Estimates for ideal, clean interfaces

ScF3(110) deposited on Bi2OS2(001); surrogate r2SCAN+rVV10; W_sep 0.32 J/m2
TmTl(110) deposited on hexagonal GaN(11-20); surrogate r2SCAN+rVV10 (remark: this method failed a lab check: work of separation); W_sep 1.94 J/m2
P63/mmc AuSn(0001) on Pnma Ni2Si(101); surrogate r2SCAN+rVV10; W_sep 2.4 J/m2
Ti2C(111) deposited on BaI2(001); surrogate r2SCAN+rVV10 (remark: this method failed a lab check: work of separation); W_sep 1.12 J/m2